# Machine-learning estimates for possibly hypothetical materials

langasite-type Sr3Ga3Si2TaO14 | ML-r²SCAN | static dielectric constant: 13.6
La2GeTeSe3 (I-42d, tetragonal) | ML-r2SCAN and r2SCAN+rVV10 | static dielectric constant: 33.7
Y3TaO7 (C2221, orthorhombic) | ML-r²SCAN | static dielectric constant: 23.1
Ca5NbN5 (Cm, monoclinic) | ML-r²SCAN | static dielectric constant: 14.8
ZnGaPO (Pca21, orthorhombic) | ML-r2SCAN, with HSE06's ε∞ | static dielectric constant: 11.0
orthorhombic BaNb2O6 (C2221, orthorhombic) | ML-r2SCANh | static dielectric constant: 46.3
GeS2 (P21/c) | ML-r2SCAN and r2SCAN+rVV10 | static dielectric constant: 6.47
K2NiF4 (I4/mmm, tetragonal) | ML-r2SCAN+U and HSE06 | static dielectric constant: 5.62
Sc3InSi12N20 (Pbca) | ML-r²SCAN | static dielectric constant: 12.9
Bi2Mg14Th2O21 (C2/m, monoclinic) | ML-r2SCAN+U and HSE06 | static dielectric constant: 20.9
Gd2Mo4AsO17 (Pca21, orthorhombic) | ML-r2SCAN+U+rVV10 and HSE06 | static dielectric constant: 9.0
Ag2InSbS4 (Pmn21, orthorhombic) | ML-r2SCAN and r2SCAN+rVV10 | static dielectric constant: 14.1
Zn3As2 (P63/mmc, hexagonal) | ML-r²SCAN | static dielectric constant: 36.4
AgNa4AlTe8 (P-42m, tetragonal) | ML-r2SCAN and r2SCAN+rVV10 | static dielectric constant: 16.0
Ga3AsTe3 (Cm, monoclinic) | ML-r2SCAN+rVV10 | static dielectric constant: 14.1
InS2P (Pmn21, orthorhombic) | ML-r2SCAN+rVV10 | static dielectric constant: 15.4
VP4 (C2/c, monoclinic) | ML-r2SCAN and PBEsol+U | static dielectric constant: 20.0
Cs4BaTiSn2Se9 (Fmm2, orthorhombic) | ML-r2SCAN and r2SCAN+rVV10 | static dielectric constant: 8.6
AgGaS2 (I-42d, tetragonal) | ML-r2SCAN and HSE06 | static dielectric constant: 8.5
Mg2CdS3 (P-3m1, trigonal) | ML-r²SCAN | static dielectric constant: 18.1
Sr2ScMoO6 (P21/c, monoclinic) | ML-r2SCAN+U and HSE06 | static dielectric constant: 31.5
6H-Ba4Ta2O9 (P63/m, hexagonal) | ML-r²SCAN | static dielectric constant: 15.9
Ag5Au3S4 (P1, triclinic) | ML-r2SCAN and r2SCAN+rVV10 | static dielectric constant: 12.9
Gd2CoNiO8 (P21) | ML-r2SCAN+U, with HSE06's ε∞ | static dielectric constant: 16.4
ZnSe3O7 (R3, rhombohedral) | ML-r2SCANh | static dielectric constant: 9.3
Ba4ZrAs3S12 (C2, monoclinic) | ML-r2SCAN and r2SCAN+rVV10 | static dielectric constant: 13.2
Ag2CuO4 (P21/c) | ML-r2SCAN+U, with HSE06's ε∞ | static dielectric constant: 11.6
C12H9F6N4P (P21, monoclinic) | ML-r2SCAN and HSE06 | static dielectric constant: 3.81
CaTaLaO5 (C2/c, monoclinic) | ML-r²SCAN | static dielectric constant: 26.7
Mg2ZnSe2S (Cmc21, orthorhombic) | ML-r²SCAN | static dielectric constant: 7.4
Al2SiSnSe6 (C2221) | ML-r2SCAN+rVV10 | static dielectric constant: 17.1
Zn2TeSe (P3m1, trigonal) | ML-r2SCAN and r2SCAN+rVV10 | static dielectric constant: 10.0